Machine-learning estimates for known or invented materials.

1. BiAsTeSe2 (R3m, #160), at a temperature of 300 K: ML-r2SCAN+rVV10 lattice thermal conductivity κ_pure of isotopically pure material 1.4 W/m·K
2. orthorhombic ScAlN2 (010) [wurtzite (10-10)] on top of cation-ordered rock-salt Li3NbO4 (100): ML-r2SCAN+rVV10 with HSE06 band edges band offset VBM(ScAlN2) − VBM(Li3NbO4) 2.4 eV
3. InTiWN2 (Amm2, #38), (100) facet: ML-r2SCAN work function 3.8 eV
4. MgSe/AlSb interface, (110) orientation, at the in-plane lattice constant of GaAs: ML-HSE06 + SOC (remark: this method failed a lab check) band offset CBM(AlSb) − CBM(MgSe) -0.2 eV